# Approximate values from a learned model for real and hypothetical materials (not first-principles results)

When a (010) slab of Ta13In3Co2N13 (I222) is calculated with ML-r2SCAN, the work function is 3.91 eV.
We ran ML-r2SCAN+rVV10 on Zn(0001) on MgCO3(10−14) (calcite structure) (remark: this method failed a lab check) and found that its work of separation is 0.36 J/m².
When a Cu2GeS3(010)/hexagonal BN(0001) heterostructure is calculated with ML-r2SCAN+rVV10 with HSE06 band edges, the valence offset (film less substrate) is 1.08 eV.
When a (10-10) slab of Co4AsGe3 (R3) is calculated with ML-r2SCAN, the surface energy is 1.25 J/m2.
When Si on V's site in NaAl2VSnO8 (R3c) is calculated with an ML model of the study of a defect (r2SCAN, against HSE06's band edges) (remark: further charges may be stable), the defect's formation energy in mid-gap, under the growth that favours it is 1.10 eV.
When Cs3K(SeO3)2 (P-1) is calculated with ML-HSE06, the estimated band gap is 5.51 eV.
We ran ML-r2SCAN+U on Cs2TlCrF6 (R32) (remark: without LO-TO splitting) and found that its top optical phonon is 525 cm-1.
When a cubic CdS(110)/AlWO4(20-1) heterostructure is calculated with ML-r2SCAN+rVV10 with HSE06 band edges, the valence offset (film less substrate) is 0.79 eV.
We ran ML-r2SCAN on Y5Al10In9Ga12As36 (I-4) and found that its shear modulus is 34.4 GPa.
We ran ML-r2SCAN on amorphous SiO2/HfO2 with an oxide layer of 75% Pb and 25% Ca (remark: a learned potential made the glass; this method failed a lab check; the HfO2 is largely crystalline) and found that its threshold shift is -0.913 V.
We ran ML-HSE06 + spin-orbit coupling on the junction between Hg0.5625Zn0.4375S0.9375Te0.0625 and AlAs0.6875P0.3125, coherently strained to (001)-oriented GaAs (remark: this method failed a lab check) and found that its hole barrier from the first layer into the second is -0.22 eV.
When a-HfO2 covered by Ta3In, interfacial oxygen 4.5 nm⁻² is calculated with ML-r2SCAN (remark: a learned potential made the glass), the unrelaxed work of separation is 2.73 J/m².
We ran ML-r2SCAN+rVV10 on Ir(001) on TaN-ended Ta2N(10−11) (ε-Fe2N structure) (remark: this method failed a lab check) and found that its work of separation is 4.43 J/m².
We ran ML-r2SCAN+rVV10 on a-ZnO–In2O3–SnO2 (79.1 mol% ZnO, 16.3 mol% In2O3, 4.7 mol% SnO2) (remark: a learned potential made the glass) and found that its formation energy is -1.62 eV/atom.
We ran ML-r2SCAN+rVV10 on a (331) slab of V4SiTe4S4 (F-43m) and found that its ionization energy is 5.09 eV.
We ran ML-HSE06 + spin-orbit coupling on Al0.125Ga0.875Sb/In0.4375Al0.5625Sb on In0.5Al0.5Sb(001) (remark: this method failed a lab check) and found that its hole barrier from the first layer into the second is 0.34 eV.